Estimated by a model fitted to DFT

Q: What does ML-predicted r2SCAN+rVV10 give for anti-ThCr2Si2-type Gd₂BiO₂(101)/monoclinic As₂Te₃(001) (remark: this method failed a lab check: work of separation)?
A: The work of separation per unit area is 0.97 J/m².

Task: estimate the ML-predicted r2SCAN+rVV10 result for cubic ScAl₃(110)/WC-type MoP(10-11).
Answer: work of separation per unit area 3.35 J/m²

Q: What does ML-predicted r2SCAN+rVV10 give for orthorhombic PtGe₂(010)/monoclinic Ir₄Si₅(001)?
A: The work of separation per unit area is 2.78 J/m².

Task: estimate the ML-predicted r2SCAN+rVV10 result for antiperovskite Ti₃AlN(110)/cubic TbHg(110).
Answer: work of separation per unit area 3.05 J/m²

Task: estimate the ML-predicted r2SCAN+rVV10 result for bcc Cr(110)/tetragonal KAlF₄(001) (remark: this method failed a lab check: work of separation).
Answer: work of separation per unit area 0.11 J/m²

Task: estimate the ML-predicted r2SCAN+rVV10 result for orthorhombic InGaN₂(100) [wurtzite (11-20)]/rhombohedral NaHoS₂(10-14).
Answer: work of separation per unit area 1.51 J/m²

Task: estimate the ML-predicted r2SCAN+rVV10 result for cubic Nb₃Sn(100)/cubic PdCu₃(100).
Answer: work of separation per unit area 3.64 J/m²

Q: What does ML-predicted r2SCAN+rVV10 give for Pm-3m LiTl(111) on Pm-3m YZn(110)?
A: The work of separation per unit area is 1.64 J/m².